# Learned estimates of DFT results for known or invented materials

Crystal  Symmetry  System  Functional  Result
F₂Ni₃Ru₃  Pmmm, orthorhombic  (112) slab  ML-RPBE  RPBE-calculated hydrogen adsorption energy ΔE_H* -0.47 eV
ScHf2Mn  Cmcm  (010) surface  ML-RPBE  RPBE-calculated nitrogen adsorption energy ΔE_N* -2.75 eV